Approximate values from a learned model for known or invented materials (not first-principles results)

interface of In0.125Ga0.875As0.1875Sb0.8125 with In0.1875Al0.8125As0.1875Sb0.8125 on a (001) InAs substrate by ML-HSE06 + SOC (remark: this method failed a lab check) → barrier height for holes going from In0.125Ga0.875As0.1875Sb0.8125 to In0.1875Al0.8125As0.1875Sb0.8125 0.36 eV
Ca7Ti10Mn9SnO40 (Pmc2_1, orthorhombic) by ML-r²SCAN+U → estimated bandgap 0.42 eV
1L GaSe on a W(111) electrode by ML-r²SCAN+rVV10 with HSE06 band edges (remark: this method failed a lab check) → n-SBH 1.56 eV
interface of LaInO3 with CaHfO3 on a (001) PbHfO3 substrate by an ML model of a dielectric-dependent hybrid + SOC (remark: this method failed a lab check) → barrier height for holes going from LaInO3 to CaHfO3 0.59 eV